A fitted model's guesses for possibly hypothetical materials (not first-principles results)

Bi4Ag3CuCs8Br24 [P2, No. 3]; ML-r²SCAN+rVV10; m_h: 0.86 m0
glassy Ga0.56Si0.44OxNy (N/(N+O) = 0.11); ML-DFT-r2SCAN (remark: a learned potential made the glass); predicted band gap including tail states: 3.13 eV
Sr4GeN4 [P2_1/c, No. 14]; ML-DFT-r2SCAN; r2SCAN-BTE orientationally averaged lattice thermal conductivity at 300 K in the isotopically pure limit: 2.06 W/m-K
amorphous Mg46S33La21 oxide; ML-DFT-r2SCAN (remark: a learned potential made the glass); energy of formation: -2.92 eV/atom